Estimates from a network trained on simulations for known or invented materials:

Q: What does ML-r2SCAN give for Al2CrTeO8 in Cmmm (at a temperature of 300 K)?
A: The % of heat-carrying phonon scattering from 4ph processes is 2.59.

Q: What does ML-r2SCAN+rVV10 give for Li2Pa2Si9Se10 in P212121?
A: The modulus of elasticity is 61 GPa.

Task: estimate the ML-r2SCAN shifted to the HSE06 gap result for ZnSnBi4S6O10 in C2/m.
Answer: E_onset (direct absorption, α = 10/μm) 3.03 eV

Task: estimate the ML-r2SCAN result for Ga4C3 in R-3m.
Answer: estimated slope of the minimum direct gap vs. ln(V/V0) -2.92 eV